- BaPdAsO6 (P312): ML-r²SCAN shear modulus 40.4 GPa
- calcium gallium silicide (CaGa5Si3) (P2_1/m), (101) slab: ML-r²SCAN surface energy 0.78 J/m²
- Cu (Fm-3m), dilute Pt solute: ML-r²SCAN heat of solution from its element -0.59 eV
- Nb3Os/GaAs(100) Schottky contact: ML-r2SCAN with HSE06 band edges (remark: this method failed a lab check) electron barrier 0.58 eV
- Y3ScSb4 (P3112): an ML model of the bands' velocities (r2SCAN, with PBEsol's spin-orbit correction) plasma energy in r2SCAN 1.89 eV
- Na7Mg8AgP8O32 (Pnma): ML-r²SCAN mean lattice thermal conductivity with one isotope of each element at 300 K by the Boltzmann equation in r2SCAN 1.85 W/(m K)
- Ir(001) on top of KCl(001) (rock salt type): ML-r2SCAN+rVV10 (remark: this method failed a lab check) work of separation 0.54 J/m²
- barium indium oxide (BaIn2O4) (P2_1/c), point defect S_O: ML-r2SCAN with HSE06 band edges (remark: further charges may be stable) transition level above valence band (+1/0) 0.96 eV